Machine-learning estimates, not calculations

When a Co(10-10) (P6_3/mmc)/Sr2NBr(10-14) (R-3m) stack is calculated with ML-estimated r2SCAN+rVV10 (remark: this method failed a lab check: work of separation), the interface separation energy is 1.6 J/m^2.
When P63mc MoN(10-10) on Fm-3m NaCl(100) is calculated with ML-estimated r2SCAN+rVV10 (remark: this method failed a lab check: work of separation), the interface separation energy is 0.6 J/m^2.
When a CsPbBr3(100) (Pm-3m)/ZnGa2O4(100) (Fd-3m) stack is calculated with ML-estimated r2SCAN+rVV10, the interface separation energy is 1.1 J/m^2.
We ran ML-estimated r2SCAN+rVV10 on a HfSi(001) (Pnma)/BiOI(001) (P4/nmm) stack (remark: this method failed a lab check: work of separation) and found that its interface separation energy is 0.6 J/m^2.
We ran ML-estimated r2SCAN+rVV10 on a LaGa2(0001) (P6/mmm)/SnTe(100) (Fm-3m) stack (remark: this method failed a lab check: work of separation) and found that its interface separation energy is 1.7 J/m^2.
When a PtO2(010) (Pnnm)/PrScO3(100) (Pnma) stack is calculated with ML-estimated r2SCAN+rVV10, the interface separation energy is 2.8 J/m^2.
We ran ML-estimated r2SCAN+rVV10 on an IrSi(101) (Pnma)/BN(0001) (P6_3/mmc) stack (remark: this method failed a lab check: work of separation) and found that its interface separation energy is 0.4 J/m^2.
When a MoO2(001) (P4_2/mnm)/NbAs(001) (I4_1md) stack is calculated with ML-estimated r2SCAN+rVV10, the interface separation energy is 3.9 J/m^2.
When a Cr5B3(112) (I4/mcm)/Cu3PSe4(010) (Pmn2_1) stack is calculated with ML-estimated r2SCAN+rVV10 (remark: this method failed a lab check: work of separation), the interface separation energy is 3 J/m^2.
When I4/mcm Fe2B(001) on Fm-3m Th(110) is calculated with ML-estimated r2SCAN+rVV10, the interface separation energy is 3.9 J/m^2.
We ran ML-estimated r2SCAN+rVV10 on a Pd3Te2(010) (Cmcm)/TiGe2(111) (Fddd) stack and found that its interface separation energy is 1.9 J/m^2.
We ran ML-estimated r2SCAN+rVV10 on a Nb5Te4(100) (I4/m)/Na(110) (Im-3m) stack and found that its interface separation energy is 0.5 J/m^2.
When a MgTa2O6(100) (P4_2/mnm)/CaSe(100) (Fm-3m) stack is calculated with ML-estimated r2SCAN+rVV10, the interface separation energy is 0.5 J/m^2.
We ran ML-estimated r2SCAN+rVV10 on a NiSi(001) (Pnma)/NbAs2(20-1) (C2/m) stack and found that its interface separation energy is 2.2 J/m^2.
We ran ML-estimated r2SCAN+rVV10 on Fd-3m NdPt2(110) on Pnma LaCrO3(001) (remark: this method failed a lab check: work of separation) and found that its interface separation energy is 2.4 J/m^2.
When a Ta5Si3(110) (I4/mcm)/ZrO2(100) (P4_2/nmc) stack is calculated with ML-estimated r2SCAN+rVV10 (remark: this method failed a lab check: work of separation), the interface separation energy is 2.4 J/m^2.
When a KYS2(10-14) (R-3m)/ZnPdF6(01-12) (R-3) stack is calculated with ML-estimated r2SCAN+rVV10, the interface separation energy is 0.9 J/m^2.
When La(001)/C(001) (diamond type) is calculated with ML-estimated r2SCAN+rVV10 (remark: this method failed its lab check), the work of interfacial separation per unit area is 3 J/m^2.
When Fm-3m Li2S(111) on Pnma SnSe(100) is calculated with ML-estimated r2SCAN+rVV10, the interface separation energy is 0.3 J/m^2.
We ran ML-estimated r2SCAN+rVV10 on a Cr3Si(110) (Pm-3n)/Rb2S5(001) (P2_12_12_1) stack (remark: this method failed a lab check: work of separation) and found that its interface separation energy is 3.6 J/m^2.
When P-6m2 MoC(10-10) on Fm-3m RbBr(110) is calculated with ML-estimated r2SCAN+rVV10 (remark: this method failed a lab check: work of separation), the interface separation energy is 0.4 J/m^2.
We ran ML-estimated r2SCAN+rVV10 on a TiTe2(0001) (P-3m1)/MgAl2C2(10-11) (P-3m1) stack (remark: this method failed a lab check: work of separation) and found that its interface separation energy is 0.7 J/m^2.
We ran ML-estimated r2SCAN+rVV10 on Fddd TiSi2(010) on R-3 ZnSnF6(01-12) (remark: this method failed a lab check: work of separation) and found that its interface separation energy is 0.8 J/m^2.
When a NiTe2(0001) (P-3m1)/Si3N4(0001) (P6_3/m) stack is calculated with ML-estimated r2SCAN+rVV10 (remark: this method failed a lab check: work of separation), the interface separation energy is 1 J/m^2.
We ran ML-estimated r2SCAN+rVV10 on a Cu2GeTe3(121) (Imm2)/AgScO2(0001) (R-3m) stack (remark: this method failed a lab check: work of separation) and found that its interface separation energy is 1.2 J/m^2.
We ran ML-estimated r2SCAN+rVV10 on a BaMgF4(010) (Cmc2_1)/V2MoO8(010) (Cmm2) stack and found that its interface separation energy is 0.6 J/m^2.
We ran ML-estimated r2SCAN+rVV10 on a Nb3Al2C(110) (P4_132)/FeNi3(110) (Pm-3m) stack and found that its interface separation energy is 4 J/m^2.
When Al3Sc(111) on KCl(001) (rock salt structure) is calculated with ML-estimated r2SCAN+rVV10 (remark: this method failed a lab check: a work of adhesion's change between two substrates), the work of interfacial separation per unit area is 0.3 J/m^2.
We ran ML-estimated r2SCAN+rVV10 on a WC(10-11) (P-6m2)/Zr3O(10-11) (R-3c) stack and found that its interface separation energy is 3.8 J/m^2.
When a TiSe(10-10) (P6_3/mmc)/Tl2PtCl6(100) (Fm-3m) stack is calculated with ML-estimated r2SCAN+rVV10 (remark: this method failed a lab check: work of separation), the interface separation energy is 0.5 J/m^2.
When a Nb3Pt(111) (Pm-3n)/TiSi2(010) (Fddd) stack is calculated with ML-estimated r2SCAN+rVV10, the interface separation energy is 4.1 J/m^2.
We ran ML-estimated r2SCAN+rVV10 on TiAl(101)/ζ-Fe2N-type Mo2C(101) (remark: this method has passed no lab check, and failed one on pairs that react) and found that its work of interfacial separation per unit area is 4.3 J/m^2.